{"formula": "TiGeO4", "sg": "Cmmm, No. 65", "case": "H interstitial", "xc": "ML-r2SCAN with HSE06 band edges", "remark": "further charges may be stable", "(+/0) thermodynamic transition level above the valence band edge [eV]": 2.87}
{"formula": "BaMgGe", "sg": "Pnma, No. 62", "case": "Ba self-interstitial", "xc": "ML-r2SCAN with HSE06 band edges", "remark": "further charges may be stable", "(+/0) thermodynamic transition level above the valence band edge [eV]": 0.29}
{"formula": "CsNbB2O6", "sg": "Pmn2_1, No. 31", "case": "Nb-site Mo", "xc": "ML-r2SCAN with HSE06 band edges", "remark": "further charges may be stable", "(+/0) thermodynamic transition level above the valence band edge [eV]": 3.52}
{"formula": "AlN", "sg": "P6_3mc, No. 186", "case": "Al-site Si", "xc": "ML-PBE0", "remark": "further charges may be stable", "(+/0) thermodynamic transition level above the valence band edge [eV]": 5.78}
{"formula": "Al4AsSb3", "sg": "P-43m", "case": "Se on Sb's site", "xc": "ML-DD-RSH-CAM", "remark": "further charges may be stable", "(+/0) thermodynamic transition level above the valence band edge [eV]": 1.30}
{"formula": "Cs4HF3", "sg": "Pm-3m, No. 221", "case": "Cs self-interstitial", "xc": "ML-DD-RSH-CAM", "remark": "further charges may be stable", "(+/0) thermodynamic transition level above the valence band edge [eV]": 5.95}
{"formula": "Cu2CdSiSeS3", "sg": "Cm, No. 8", "case": "Cu-site Cr", "xc": "ML-r2SCAN with HSE06 band edges", "remark": "further charges may be stable", "(+/0) thermodynamic transition level above the valence band edge [eV]": 1.08}
{"formula": "Ca3Mg3Zn2O8", "sg": "P31m, No. 157", "case": "O self-interstitial", "xc": "ML-r2SCAN with HSE06 band edges", "remark": "further charges may be stable", "(+/0) thermodynamic transition level above the valence band edge [eV]": 0.73}
{"formula": "AgGaHfS4", "sg": "I-4, No. 82", "case": "Ag vacancy defect", "xc": "ML-HSE", "remark": "further charges may be stable", "(+/0) thermodynamic transition level above the valence band edge [eV]": 0.18}
{"formula": "laurionite-type Ba(OH)I", "case": "O-site Br", "xc": "ML-HSE", "remark": "further charges may be stable", "(+/0) thermodynamic transition level above the valence band edge [eV]": 3.22}
{"formula": "CdSe", "sg": "F-43m", "case": "As on Se's site", "xc": "ML-DD-RSH-CAM", "remark": "further charges may be stable", "(+/0) thermodynamic transition level above the valence band edge [eV]": 0.53}
{"formula": "Ir2S3", "sg": "Pbcn, No. 60", "case": "S-site As", "xc": "ML-HSE", "remark": "further charges may be stable", "(+/0) thermodynamic transition level above the valence band edge [eV]": 0.08}
{"formula": "Ti2As2H14N20O3", "sg": "P-1", "case": "H vacancy", "xc": "ML-HSE", "remark": "further charges may be stable", "(+/0) thermodynamic transition level above the valence band edge [eV]": 1.62}
{"formula": "BiLa3O6", "sg": "C2, No. 5", "case": "La-site Zn", "xc": "ML-DD-RSH-CAM", "remark": "further charges may be stable", "(+/0) thermodynamic transition level above the valence band edge [eV]": 1.07}
{"formula": "Li4WO5", "sg": "P-1, No. 2", "case": "O-site In", "xc": "ML-r2SCAN with HSE06 band edges", "remark": "further charges may be stable", "(+/0) thermodynamic transition level above the valence band edge [eV]": 3.83}
{"formula": "La3AgSiS7", "sg": "P6_3, No. 173", "case": "Ag-site Sr", "xc": "ML-r2SCAN with HSE06 band edges", "remark": "further charges may be stable", "(+/0) thermodynamic transition level above the valence band edge [eV]": 2.74}
{"formula": "AgMg2InS4", "sg": "P-3", "case": "Mg on Ag's site", "xc": "ML-r2SCAN+rVV10 with HSE06 band edges", "remark": "further charges may be stable", "(+/0) thermodynamic transition level above the valence band edge [eV]": 2.37}
{"formula": "CdHg3S4", "sg": "P-43m", "case": "interstitial S", "xc": "ML-r2SCAN with HSE06 band edges", "remark": "further charges may be stable", "(+/0) thermodynamic transition level above the valence band edge [eV]": 0.60}
{"formula": "ScVO4", "sg": "I41/amd", "case": "H on O's site", "xc": "ML-HSE", "remark": "further charges may be stable", "(+/0) thermodynamic transition level above the valence band edge [eV]": 2.98}
{"formula": "AgPO3", "sg": "Cm, No. 8", "case": "O-site Cl", "xc": "ML-HSE", "remark": "further charges may be stable", "(+/0) thermodynamic transition level above the valence band edge [eV]": 2.46}
{"formula": "Ba2InSbO6", "sg": "Fm-3m, No. 225", "case": "Sb-site Al", "xc": "ML-r2SCAN with HSE06 band edges", "remark": "further charges may be stable", "(+/0) thermodynamic transition level above the valence band edge [eV]": 0.77}
{"formula": "ScSiTe3", "sg": "P-31m, No. 162", "case": "Si vacancy defect", "xc": "ML-HSE", "remark": "further charges may be stable", "(+/0) thermodynamic transition level above the valence band edge [eV]": 0.43}
{"formula": "Al4ZnSi4TeO18", "sg": "C2/m, No. 12", "case": "O-site F", "xc": "ML-HSE", "remark": "further charges may be stable", "(+/0) thermodynamic transition level above the valence band edge [eV]": 3.51}
{"formula": "SrSO4", "sg": "Pnma, No. 62", "case": "O self-interstitial", "xc": "ML-HSE", "remark": "further charges may be stable", "(+/0) thermodynamic transition level above the valence band edge [eV]": 1.40}